Estimates, from a fitted model

For each compound: ML-estimated highest zone-centre phonon frequency [cm⁻¹]; ML-estimated average volume per atom [Å³]; ML-estimated Knoop hardness [GPa]; ML-estimated formation enthalpy [eV/atom]; ML-estimated coefficient of thermal conductivity [W/m·K]
PbMg₀.₈Fe₀.₂SiO₄, 1033, 13.54, 5.2, -2.5, 1.89
Ag₁.₉₂Cu₀.₀₈Rh₃.₅S₂, 386, 15.47, 2.77, -0.22, 3.97
CdGeTe, 214, 27.5, 1.77, -0.23, 1.34
FeGeLa (#109), 244, 21.2, 6.0, -0.57, 2.27
Sb₃.₃As₀.₇, 169, 28.7, 0.88, -0.02, 8.8
AsBi₂DyO₇, 827, 14.66, 4.49, -2.0, 1.39
Dy₀.₇Nd₀.₃VO₄, 895, 13.81, 6.2, -3.2, 6.2
GaHMgSi, 1061, 16.26, 4.35, -0.10, 6.3
Au₃N₄O₁₂Pr (#155), 1456, 14.75, 1.53, -0.60, 1.06
Li₁.₂CrFe₀.₈HO (#129), 1206, 8.93, 4.70, -1.0, 3.68
Er2Pd7Pb2S6, 328, 18.95, 2.65, -0.9, 7.1
LiNdO₂, 552, 12.90, 5.6, -3.1, 2.47
HgLi₄P₂, 437, 17.46, 3.19, -0.61, 2.62
BrF₆Na, 598, 14.64, 1.20, -1.4, 1.12
AgClTe₂, 200, 28.3, 0.83, -0.30, 0.53
Ca₂ClLiO₆ (#14), 964, 11.50, 2.93, -1.9, 1.85
Cr₇F₈, 404, 12.84, 4.09, -2.0, 3.72
O₇Pt₂Sm₂, 667, 12.45, 11.8, -2.2, 5.7
SrPdCl2O7, 1051, 15.21, 1.98, -0.8, 1.83
CuNi₅O₃, 528, 10.23, 5.4, -0.72, 19.4
BeMoO4, 1063, 13.70, 5.6, -2.3, 4.80
Ba₂.₉₄Sr₀.₀₆V₄O₁₃, 961, 16.46, 3.33, -2.8, 2.05
Pb₇Se₃Tb, 134, 28.8, 1.17, -0.53, 5.8
Fe₀.₂Co₈.₈O₈ (#225), 419, 9.67, 5.9, -1.2, 9.8
H₂O₅WZn, 2466, 11.00, 4.20, -1.7, 1.85
ClNaO₆Sr₂, 904, 13.13, 2.79, -1.8, 1.58
BaH2CClO3, 3133, 13.59, 1.44, -1.8, 1.56
Cs₂CuPd₄V, 298, 23.1, 2.53, -0.20, 7.3
C₂O₂Zn, 1935, 12.58, 4.41, -0.9, 3.43
PAs3C2S2 (P-1), 1289, 21.9, 1.98, 0.24, 4.51
B₄GdLa₃O₁₂ (#155), 1258, 12.26, 7.3, -3.4, 2.91
O₆S₂Zr (#14), 1181, 14.73, 4.19, -2.1, 3.47